These calculated values have been blurred a little, so none is exact

crystal; case; method; binding energy of the complex for (W_Hf–V_O)⁺¹ formed from W_Hf⁰ + V_O⁺¹ (positive = bound) [eV]
baddeleyite-type hafnia; W on the Hf site adjacent to an O monovacancy; approximate HSE06; 0.53